Estimates for ideal, clean interfaces

With estimated r2SCAN+rVV10, we obtain for Fm-3m LaMg3(110) on Pnnm OsP2(010) (remark: this method failed a lab check: work of separation) a work per unit area to separate the interface into two free surfaces of 2.7 J/m2.
Calculations on Ti5Si3(10-10) covered by NiSb2(010) with estimated r2SCAN+rVV10 yield a work per unit area to separate the interface into two free surfaces of 2.7 J/m2.
Calculations on Cu2SiSe3(010) covered by AuZn(110) with estimated r2SCAN+rVV10 (remark: this method failed a lab check: work of separation) yield a work per unit area to separate the interface into two free surfaces of 1.1 J/m2.
Calculations on the interface between La(111) and BaF2(111) with estimated r2SCAN+rVV10 (remark: this method failed a lab check: a work of adhesion's change between two substrates) yield a reversible work per unit area to separate the interface into two free surfaces of 0.7 J/m2.
With estimated r2SCAN+rVV10, we obtain for Cu(001) on NiSi(111) (MnP structure) (remark: this method has passed no lab check, and failed one on pairs that react) a reversible work per unit area to separate the interface into two free surfaces of 3.1 J/m2.
With estimated r2SCAN+rVV10, we obtain for LiAlGe(110) covered by BaZnO2(01-12) a work per unit area to separate the interface into two free surfaces of 1.2 J/m2.
With estimated r2SCAN+rVV10, we obtain for W5Si3(110) covered by ThN(100) a work per unit area to separate the interface into two free surfaces of 2.5 J/m2.
Calculations on NaF(100) covered by CaCd2As2(0001) with estimated r2SCAN+rVV10 yield a work per unit area to separate the interface into two free surfaces of 0.3 J/m2.
With estimated r2SCAN+rVV10, we obtain for the interface between Ca(111) and V2O5(001) (remark: this method failed a lab check: a work of adhesion's change between two substrates) a reversible work per unit area to separate the interface into two free surfaces of 3.5 J/m2.
With estimated r2SCAN+rVV10, we obtain for CaF2(111) covered by AuSn(10-10) (remark: this method failed a lab check: work of separation) a work per unit area to separate the interface into two free surfaces of 0.3 J/m2.
With estimated r2SCAN+rVV10, we obtain for the interface between Sn(100) and MoC(10−10) (remark: this method has passed no lab check, and failed one on pairs that react) a reversible work per unit area to separate the interface into two free surfaces of 2 J/m2.
With estimated r2SCAN+rVV10, we obtain for Ag2GeS3(100) covered by SnO2(100) a work per unit area to separate the interface into two free surfaces of 0.3 J/m2.